Machine-learning estimates, not calculations

Task: estimate the estimated r²SCAN+rVV10 result for the tetragonal ZrAl3 (101)/tetragonal WSi2 (110) interface.
Answer: work of separation 3.22 J m⁻²

Q: What does estimated r²SCAN+rVV10 give for the hcp Os (0001)/hexagonal CdS (0001)A interface (remark: this method failed a lab check: work of separation)?
A: The work of separation is 2.1 J m⁻².

Task: estimate the estimated r²SCAN+rVV10 result for the tetragonal PdHg (111)/L12 VIr3 (100) interface.
Answer: work of separation 3.83 J m⁻²

Q: What does estimated r²SCAN+rVV10 give for the orthorhombic In4Te3 (010)/monoclinic BaBiO3 (10-1) interface?
A: The work of separation is 0.62 J m⁻².

Task: estimate the estimated r²SCAN+rVV10 result for P213 RhSi(110) on Cmcm BaPd(010).
Answer: work of separation 1.9 J m⁻²

Task: estimate the estimated r²SCAN+rVV10 result for the tetragonal Fe2B (001)/orthorhombic Ta5B6 (010) interface.
Answer: work of separation 7.18 J m⁻²

Task: estimate the estimated r²SCAN+rVV10 result for the orthorhombic Ru5Si3 (010)/L21 Co2FeAl (111) interface.
Answer: work of separation 4.27 J m⁻²

Task: estimate the estimated r²SCAN+rVV10 result for the cubic TiC (100)/tetragonal Sr4As2O (001) interface (remark: this method failed a lab check: work of separation).
Answer: work of separation 0.7 J m⁻²

Task: estimate the estimated r²SCAN+rVV10 result for the orthorhombic BiF3 (010)/rhombohedral GaF3 (01-12) interface.
Answer: work of separation 0.75 J m⁻²

Task: estimate the estimated r²SCAN+rVV10 result for the tetragonal NbTe4 (100)/L12 HfIr3 (111) interface.
Answer: work of separation 2.06 J m⁻²

Q: What does estimated r²SCAN+rVV10 give for the hexagonal Pt2Ge (11-21)/orthorhombic PtF4 (100) interface (remark: this method failed a lab check: work of separation)?
A: The work of separation is 1.36 J m⁻².

Q: What does estimated r²SCAN+rVV10 give for the tetragonal zirconia-structured HfO2 (101)–Fe (110) interface (remark: this method failed a lab check: a work of adhesion's change between two substrates)?
A: The work of separation is 1.75 J m⁻².